crystal; space group; theory; result
cubic ZnS(110) on top of Zn2SiO4(21-31); -; ML-r²SCAN+rVV10 with HSE06 band edges; conduction-band offset (ZnS minus Zn2SiO4) 0.15 eV
trigonal K2CoCuH6; P-3m1; ML-r²SCAN shifted to the HSE06 gap; refractive index n_c at 589 nm 2.42